Estimated by a model fitted to DFT

crystal, functional, work of separation [J/m²]
Cc Ga2Se3(010) deposited on Pa-3 SrN2O6(110), estimated r2SCAN+rVV10, 0.36